Properties predicted by machine learning (not calculations).

1. hexagonal MoSe₂(0001) with an antifluorite Rh₂P(110) overlayer: ML-r2SCAN+rVV10 with HSE06 band edges (remark: this method failed a lab check) n-type Schottky barrier height 0.58 eV